PdSe2 in Pnma; ML-r²SCAN; free-carrier plasma frequency 2.52 eV